{"compound": "SrBi2O4", "space_group": "Cm", "method": "ML-HSE", "predicted band-gap energy [eV]": 2.88}
{"compound": "orthorhombic Nb4In3SiAg4S16", "space_group": "Cmmm, no. 65", "method": "ML-HSE", "predicted band-gap energy [eV]": 0.00}
{"compound": "rhombohedral Ca2Y2Se5", "space_group": "R-3m, no. 166", "method": "ML-DD-r2SCANH with spin-orbit coupling", "predicted band-gap energy [eV]": 3.01}
{"compound": "La2AuAsO8", "space_group": "Cmmm", "method": "ML-HSE", "predicted band-gap energy [eV]": 2.59}